Machine-learning estimates, not calculations

Q: What does estimated HSE06 give for interstitial Ge [+4] in SnO2 (P42/mnm) (rutile)?
A: The migration barrier is 0.7 eV.

Q: What does surrogate r2SCAN give for the +2 state of Mn(Ge) diffusing via V(Ge) in Ge (diamond-cubic)?
A: The hopping barrier for long-range diffusion is 1.15 eV.

Q: What does ML-r2SCAN give for the -2 state of Ti_C–V_C pair in SiC (3C)?
A: The migration barrier is 4.35 eV.

Task: estimate the ML-r2SCAN result for interstitial Ge atoms [+4] in CdTe (F-43m) (zinc-blende).
Answer: migration barrier 1.27 eV

Task: estimate the ML-r2SCAN result for the Fe interstitial in the +1 charge state in HfZrO4 (ordered ferroelectric).
Answer: energy barrier for diffusion (excluding formation) 1.94 eV

Task: estimate the ML-predicted r2SCAN result for vacancy-mediated F diffusion in ZnSe (F-43m) (zinc-blende, on Se's site, paired with a vacancy of Se, charge +3).
Answer: migration barrier 1.59 eV

Task: estimate the estimated HSE06 result for Mo in interstitial configuration with charge +4 in Cu2O (cuprite).
Answer: migration barrier 1.17 eV

Q: What does surrogate r2SCAN give for C on interstitial sites, q = 0 in AlN (P63mc) (wurtzite)?
A: The energy barrier for diffusion (excluding formation) is 1.73 eV.

Q: What does ML-predicted r2SCAN give for Al interstitial in the +3 charge state in ZnTe (zinc-blende)?
A: The kinetic barrier to long-range diffusion is 1.13 eV.

Task: estimate the estimated r2SCAN result for Fe in interstitial configuration in the +4 charge state in β-Ga2O3.
Answer: migration energy 0.9 eV

Q: What does surrogate HSE06 give for Fe migration by the interstitial mechanism in InGaZnO4 (P2/m) (ordered crystalline, charge +4)?
A: The migration energy is 1.35 eV.

Q: What does estimated r2SCAN give for vacancy-assisted Nb on Zn sites (with V_Zn) [-1] in ZnS (F-43m) (zinc-blende)?
A: The rate-limiting migration barrier is 1.63 eV.

Q: What does surrogate r2SCAN give for N interstitial in the +1 charge state in In2O3 (bixbyite)?
A: The kinetic barrier to long-range diffusion is 1.69 eV.

Q: What does ML-predicted r2SCAN give for B migration by the interstitial mechanism in AlAs (F-43m) (zinc-blende, charge +3)?
A: The hopping barrier for long-range diffusion is 0.75 eV.

Q: What does surrogate r2SCAN give for the +4 state of mobile interstitial Zr in hexagonal La2O3?
A: The long-range migration barrier is 1.83 eV.

Task: estimate the ML-estimated r2SCAN result for interstitial Pd atoms with charge +2 in Sc2O3 (Ia-3) (bixbyite).
Answer: migration barrier 1.78 eV

Q: What does ML-r2SCAN give for O-site Cl with an adjacent O vacancy in charge state +3 in Y2O3 (Ia-3) (bixbyite)?
A: The long-range migration barrier is 1.78 eV.

Q: What does ML-estimated r2SCAN give for the +2 state of interstitial Sn in Si2N2O (orthorhombic)?
A: The migration barrier is 0.94 eV.

Task: estimate the estimated r2SCAN result for Be interstitial, q = +2 in zinc-blende GaP.
Answer: migration enthalpy 0.75 eV

Q: What does surrogate r2SCAN give for the 0 state of the Fe_Hf-V_Hf pair in polar orthorhombic HfO2?
A: The migration barrier is 2.7 eV.

Q: What does ML-estimated r2SCAN give for migration of interstitial germanium in Si3N4 (P63/m) (β-phase, charge +4)?
A: The migration energy is 0.47 eV.

Task: estimate the ML-predicted r2SCAN result for Al_N–V_N pair in TiN (rock-salt).
Answer: long-range migration barrier 3.88 eV

Q: What does estimated HSE06 give for the Mo interstitial [+4] in GeO2 (P42/mnm) (rutile)?
A: The energy barrier for diffusion (excluding formation) is 1.85 eV.

Task: estimate the ML-estimated r2SCAN result for Ga on interstitial sites, q = -1 in θ-Al2O3.
Answer: migration barrier 0.45 eV